Surrogate-model predictions

compound; symmetry; case; theory; remark; result
monoclinic ZrO2; P21/c; nearest-neighbor pair of a fluorine atom occupying an oxygen site and a cadmium atom occupying a zirconium site; ML-estimated HSE06; shallow levels aren't counted; +1/0 level relative to the VBM 0.92 eV
m-HfO2; -; complex of a Sc_Hf substitution and tantalum in place of one hafnium atom; ML-estimated HSE06; shallow levels aren't counted; 0/-1 ionization level above the VBM 4.79 eV
4H-SiC; -; B on C's site next to interstitial N; ML-predicted HSE06; shallow levels aren't counted; E(+1/0) − E_VBM 1.32 eV
wurtzite AlN; -; P on N's site next to Sr on Al's site; estimated HSE06; shallow levels aren't counted; +4/+3 level, VBM-referenced 0.41 eV
α-Al2O3; -; As on O's site next to C on Al's site; ML-predicted HSE06; shallow levels aren't counted; position of the +2/+1 level above the VBM 2.4 eV
HfZrO4; Pc; 1NN complex of a single Ti atom replacing Hf with W on the Hf sublattice, an ordered alloy; surrogate HSE06; shallow levels aren't counted; transition level above valence band (+2/+1) 3.18 eV
alpha-quartz SiO2; -; As in place of one Si atom next to an extra, interstitial Cr atom; surrogate HSE06; shallow levels aren't counted; transition level above valence band (+3/+2) 0.89 eV
wurtzite GaN; -; Nb in place of one Ga atom beside Li at a Ga site; surrogate HSE06; shallow levels aren't counted; thermodynamic charge transition level (0/-1) from the valence band 3.04 eV
hafnon (HfSiO4); -; complex of Re substituting for Si and Fe occupying one Si site at nearest-neighbour separation; ML-HSE06; shallow levels aren't counted; thermodynamic charge transition level (+3/+2) from the valence band 0.69 eV
2H-WSe2; P63/mmc; Li in place of one W atom paired with a Be_i interstitial; estimated HSE06; shallow levels aren't counted; 0/-1 thermodynamic level (from VBM) 0.52 eV